Task: estimate the ML-r²SCAN result for Ta7Mn5Ni3Ir (space group P-3m1).
Answer: shear modulus 102 GPa